# Learned estimates of DFT results for known or invented materials (not simulated directly)

ML-r2SCAN+rVV10 run on single-layer MoS2 contacted by PdTe2 finished: W_ad (unrelaxed) = 0.28 J/m2
ML-HSE06 run on Tl2Au2Hf3Se8(11-4) surface (C2/m), from the bulk band edges finished: ionization potential (IP) = 5.40 eV
ML-r²SCAN run on MnPdO4 (I41md) finished: estimated electronic band gap = 0.28 eV
ML-HSE06+SOC run on MgTe/Zn0.0625Cd0.5625Mg0.375Te on a (001) CdTe substrate (remark: this method failed a lab check) finished: electron barrier from the first layer into the second layer = -0.67 eV
ML-r²SCAN run on TiMoSi2(411) surface (Pmc21) finished: surface energy per unit area = 1.99 J/m2
ML-r2SCAN+rVV10 run on Cd (0001)–NaF (001) (rock salt structure) interface (remark: this method failed a lab check) finished: work of separation = 0.30 J/m2
ML-r2SCAN with HSE06 band edges run on FeNi on N-terminated diamond(001) (remark: this method failed a lab check) finished: Schottky barrier height for electrons = 3.16 eV
ML-r2SCAN+rVV10 run on La12Co5Pd(100) surface (C2/m) finished: work function = 2.77 eV